ML-r²SCAN gives Pd₃MgSc₄(112) (P4/mmm, no. 123) a work function of 3.60 eV.

ML-r²SCAN predicts that the (40-1) surface of Ca6AlGa3Ge3W (C2/m) has a work function of 3.03 eV.

ML-r2SCAN+rVV10 gives Li₆SbTe₂(202̄1) (P3̄m1, no. 164) a work function of 3.35 eV.

ML-r2SCAN+rVV10 predicts that the (10-1) surface of Pb6GaTe5 (C2/m) has a work function of 4.31 eV.

ML-r²SCAN predicts that the (101) surface of Ca2Rh3Mn5 (Ibam) has a work function of 3.50 eV.

ML-r²SCAN predicts that CuPt₂K₃(001) (Pnma, no. 62) has a work function of 2.06 eV.

ML-r²SCAN predicts that Ta₂C(211) (Pbcn, no. 60) has a work function of 4.02 eV.

ML-r²SCAN gives the (011) surface of TiNbN4 (Cmcm) a work function of 5.23 eV.

ML-r2SCAN+rVV10 predicts that SnLa₄SiTe₂(001) (P2/m, no. 10) has a work function of 4.20 eV.

ML-r²SCAN gives In₃CuSr₄(132) (Pmm2, no. 25) a work function of 2.95 eV.

ML-r²SCAN gives the (112) surface of V2Si3 (P-4m2) a work function of 4.36 eV.

ML-r²SCAN gives Pd₄Hf₂LiAs₃(111) (P4̄m2, no. 115) a work function of 4.27 eV.

ML-r2SCAN+rVV10 gives the (20-1) surface of MnNb2Se6 (C2/m) a work function of 5.33 eV.

ML-r²SCAN predicts that ZnFe₂(001) (C2/m, no. 12) has a work function of 4.26 eV.

ML-r²SCAN gives Al₃Zr₄(101̄1) (P6/mmm, no. 191) a work function of 3.77 eV.

ML-r2SCAN+rVV10 predicts that Mo₄₅Zn₈Ho₂YC₁₆(100) (P4/m, no. 83) has a work function of 4.19 eV.

ML-GGA-PBEsol gives the (0001) surface of B3Ga2Te2 (R-3m) a work function of 4.45 eV.

ML-r²SCAN predicts that Sc₂Mn₅(010) (C2/m, no. 12) has a work function of 3.68 eV.

ML-r²SCAN gives the (110) surface of NbCu3 (P4/mmm) a work function of 4.43 eV.

ML-r²SCAN gives Ga₂Y₃La(0001) (P321, no. 150) a work function of 2.83 eV.

ML-r²SCAN gives AuIn₂Nb(011) (Cmcm, no. 63) a work function of 4.32 eV.

ML-r2SCAN+rVV10 gives the (110) surface of In10C2O3N5 (C2/m) a work function of 4.27 eV.

ML-r²SCAN predicts that the (104) surface of Zr2CdAl (P4/mmm) has a work function of 4.07 eV.

ML-r²SCAN predicts that Ba₂Ge₂Bi(110) (Fmmm, no. 69) has a work function of 2.98 eV.

ML-GGA-PBEsol gives Ga₃Hf₇Ge₈(0001) (R3m, no. 160) a work function of 4.65 eV.

ML-r²SCAN predicts that Y₄Si₃B₉Au₄(210) (P4₂/mnm, no. 136) has a work function of 4.04 eV.

ML-r²SCAN gives Cu₂PtIn(202̄1) (P3̄m1, no. 164) a work function of 4.45 eV.

ML-r²SCAN predicts that CoAlMg₂Y₂Si₄(116) (I4/mmm, no. 139) has a work function of 3.94 eV.

ML-r²SCAN predicts that the (100) surface of Rh3Ag4 (C2/m) has a work function of 4.41 eV.

ML-GGA-PBEsol gives RhLa₂Ca₅(061) (Cmcm, no. 63) a work function of 2.84 eV.

ML-r²SCAN gives the (01-11) surface of Au2OGa2 (P-3m1) a work function of 4.77 eV.

ML-GGA-PBEsol predicts that Ba₂NiCeLa(131) (Cmcm, no. 63) has a work function of 2.61 eV.